Throughout this document, values are a machine-learned model's estimates of what the named functional would produce, not calculations or measurements. Some random noise has been added.

When a vacancy decorated with two N and two C on adjacent substitutional sites in silicon is treated with ML-predicted HSE06, the total binding energy (neutral cluster relative to all its separate neutral parts, positive if bound) is 6.3 eV.
In the ML-predicted HSE06 description of a complex of substitutional Al on the Ge site and Ag on the Si sublattice at nearest-neighbour separation in SiGe, ordered as zinc blende (the real alloy is random), the binding energy (drop in energy from two distant neutral defects to one neutral pair) is 0.3 eV.
Checked the ML-predicted HSE06 binding energy (energy released when two neutral defects form a neutral pair) for an extra Sc atom between lattice sites and the S interstitial in adjacent positions in the Si (Fd-3m) lattice and got 1.58 eV.
Method: ML-predicted HSE06; property: attachment energy (one extra neutral interstitial joining a neutral cluster, positive if bound); structure: a cluster of one Te substituted next to a vacancy in Ge after capturing an interstitial Co atom; value: about 3.19 eV.
With exchange and correlation described by ML-predicted HSE06, the defect binding energy (pair and separate parts all uncharged, positive means bound) for a single Ti interstitial and one Pt atom in place of a host Si atom side by side in silicon is 1.8 eV.
The ML-predicted HSE06 value of the pair binding energy (neutral charge states, negative if unbound) for an extra Li atom between lattice sites paired with a substitutional Hf atom at nearest-neighbour distance in silicon is 0.2 eV.
The ML-predicted HSE06 number for the binding energy of the V_Si defect as a nearest neighbour of the Sc-on-Ge substitution in SiGe, ordered as zinc blende (the real alloy is random) (remark: all defects neutral) is 3.0 eV.
For a system consisting of Al at an interstitial site bound to a vacancy with two Zn on neighbouring lattice sites in silicon, the ML-predicted HSE06 interstitial detachment energy (cost of moving the added interstitial far from the cluster, all species neutral) is 3.72 eV.
